ML estimates for known or invented materials:

When Mg3Zr2O7 (space group Cmcm, orthorhombic) is calculated with ML-r²SCAN shifted to the HSE06 gap, the absorption threshold for vertical transitions at α = 1 μm⁻¹ is 5.49 eV.